* film of ScPd on ZnO(0001): ML-r2SCAN with HSE06 band edges (remark: this method failed a lab check) hole barrier height 3.0 eV
* KHoHgF6 (P21/m), at 300 K: ML-DFT-r2SCAN LTC along the c-axis 1.1 W/(m K)